Machine-learning estimates for real and hypothetical materials (not calculations):

Task: estimate the ML model of a learned potential result for Se0.69Ge0.16S0.15 glass.
Answer: density 3.69 g/cm³

Q: What does an ML model of a learned potential give for Se0.37Ge0.32Si0.19Te0.12 glass?
A: The density is 4.16 g/cm³.

Task: estimate the ML model of a learned potential result for Te0.83Bi0.09Ge0.08 glass.
Answer: density 5.73 g/cm³

Task: estimate the ML model of a learned potential result for silicon tantalum aluminum oxynitride glass (Si0.59Ta0.28Al0.13O1.081N0.663).
Answer: density 4.36 g/cm³

Task: estimate the ML model of a learned potential result for amorphous As22Se53Ge25.
Answer: density 4.20 g/cm³

Task: estimate the ML model of a learned potential result for S0.54As0.23Se0.15Ga0.08 glass.
Answer: density 3.19 g/cm³

Q: What does an ML model of a learned potential give for Te0.58Sb0.19Ga0.16S0.07 glass?
A: The density is 5.54 g/cm³.

Task: estimate the ML model of a learned potential result for As0.44Se0.3Te0.15Ge0.11 glass.
Answer: density 4.56 g/cm³

Task: estimate the ML model of a learned potential result for silicon aluminum yttrium tantalum oxynitride glass (Si0.56Al0.27Y0.12Ta0.05O1.331N0.333).
Answer: density 3.27 g/cm³

Task: estimate the ML model of a learned potential result for amorphous Si48Al30Mg22 oxide.
Answer: density 2.52 g/cm³

Task: estimate the ML model of a learned potential result for amorphous As56Ge10Se18Te16.
Answer: density 4.71 g/cm³

Q: What does an ML model of a learned potential give for Se0.74Sb0.16La0.1 glass?
A: The density is 5.01 g/cm³.